Rough figures, taken from calculations and perturbed at random.

Note on the InGaAs (In fraction 0.75)/InGaAs (In fraction 0.625) interface grown on InP(110): electron barrier from In0.75Ga0.25As into In0.625Ga0.375As with approximate HSE06 with spin–orbit coupling is -0.1 eV.
The approximate HSE06 with spin–orbit coupling number for the electron barrier from In0.8125Ga0.1875As into In0.9375Ga0.0625As0.3125P0.6875 of the InGaAs (In fraction 0.8125)/In0.9375Ga0.0625As0.3125P0.6875 interface grown on InP(001) is 0.1 eV.
What does approximate HSE06 with spin–orbit coupling give for the electron barrier from InAs0.375Sb0.625 into In0.4375Ga0.5625Sb of the InAsSb (Sb fraction 0.625)/InGaSb (In fraction 0.4375) interface grown on In0.5625Al0.4375Sb(001) (remark: a layer has next to no gap)? 0.1 eV.
The table lists the approximate HSE06 with spin–orbit coupling electron barrier from In0.1875Al0.8125Sb into GaSb for In0.1875Al0.8125Sb/GaSb on In0.1875Al0.8125Sb(001) as -0.5 eV.
Property: electron barrier from Hg0.25Cd0.6875Mg0.0625Se0.4375Te0.5625 into Zn0.4375Cd0.5625S0.5625Se0.0625Te0.375; system: the Hg0.25Cd0.6875Mg0.0625Se0.4375Te0.5625/Zn0.4375Cd0.5625S0.5625Se0.0625Te0.375 interface grown on GaSb(001); approximate HSE06 with spin–orbit coupling value: about 0.29 eV.
For the electron barrier from AgNbO3 into YInO3 of the AgNbO3/YInO3 interface grown on YInO3(001) (remark: this method failed a lab check: barrier for electrons), approximate dielectric-dependent hybrid with spin–orbit coupling yields about 2.00 eV.
With exchange and correlation described by approximate HSE06 with spin–orbit coupling, the electron barrier from AlSb into Al0.8125Ga0.1875Sb for the AlSb/AlGaSb (Al fraction 0.8125) interface grown on InAs0.875Sb0.125(001) is 0.05 eV.
Approximate HSE06 with spin–orbit coupling | Al0.5Ga0.5As0.8125Sb0.1875/In0.1875Ga0.8125As on GaAs(110) | electron barrier from Al0.5Ga0.5As0.8125Sb0.1875 into In0.1875Ga0.8125As | about -0.3 eV
If approximate dielectric-dependent hybrid with spin–orbit coupling is used for the β-(Al0.25Ga0.75)2O3/β-AlIn0.25Ga0.75O3 interface grown on β-Al0.5Ga1.5O3(001), the resulting electron barrier from β-Al0.5Ga1.5O3 into β-AlIn0.25Ga0.75O3 is about 0.4 eV.
If approximate HSE06 with spin–orbit coupling is used for the GaPSb (Sb fraction 0.875)/InAlSb (In fraction 0.4375) interface grown on In0.1875Al0.8125Sb(001), the resulting electron barrier from GaP0.125Sb0.875 into In0.4375Al0.5625Sb is about 0.6 eV.
Approximate HSE06 with spin–orbit coupling puts the electron barrier from GaAs into In0.8125Ga0.1875P for the GaAs/InGaP (In fraction 0.8125) interface grown on GaAs0.75Sb0.25(001) at 0.2 eV.
This section concerns the In0.625Al0.25Ga0.125As/InP interface grown on InP(001), whose electron barrier from In0.625Al0.25Ga0.125As into InP in approximate HSE06 with spin–orbit coupling is -0.18 eV.
Turning to the ZnSe/Cd0.25Mg0.75S0.75Se0.25 interface grown on ZnSe(110), the approximate HSE06 with spin–orbit coupling electron barrier from ZnSe into Cd0.25Mg0.75S0.75Se0.25 amounts to 0.04 eV.
We report the approximate dielectric-dependent hybrid with spin–orbit coupling electron barrier from Ba0.5Pb0.5Zr0.25Ti0.75O3 into K0.5Ag0.5SbO3 for the Ba0.5Pb0.5Zr0.25Ti0.75O3/K0.5Ag0.5SbO3 interface grown on SrTiO3(001) (remark: this method failed a lab check: barrier for electrons) as -1.82 eV.
Modelling the Al0.5Ga0.5As0.8125Sb0.1875/GaAs interface grown on GaAs(001) with approximate HSE06 with spin–orbit coupling, one finds that the electron barrier from Al0.5Ga0.5As0.8125Sb0.1875 into GaAs is about -0.60 eV.
For the InGaAs (In fraction 0.6875)/Al0.0625Ga0.9375As0.5625Sb0.4375 interface grown on InP(001), the approximate HSE06 with spin–orbit coupling electron barrier from In0.6875Ga0.3125As into Al0.0625Ga0.9375As0.5625Sb0.4375 is 0.5 eV.
